Estimates, from a fitted model

Short answer: ML-estimated band gap E_g of Cd<sub>5</sub>Cu<sub>0.8</sub>O<sub>6</sub>Zn<sub>0.2</sub> is 2.23 electronvolts. Pd<sub>2</sub>Ni displays an ML-estimated enthalpy of formation of -0.01 eV per atom. Note that the room-temperature ML-estimated mean atomic volume of CeBIr3 [Pm-3m] is 15.1 Å³. Inset: InF<sub>7</sub>B<sub>3</sub>S<sub>2</sub>; ML-estimated volume per atom = 15.6 Å³. As for YbNdAs<sub>2</sub>S<sub>6</sub>, its ML-estimated low-frequency dielectric constant is 30.7. OK so RbTb(WO<sub>4</sub>)<sub>2</sub> has an ML-estimated thermal conductivity of 5.2 W/(m K). As for ZnBiAsTe, its ML-estimated bandgap is 0.07 eV. Right, the ML-estimated atomic volume of H<sub>6</sub>AsN<sub>3</sub>O is 9.41 Å³ per atom.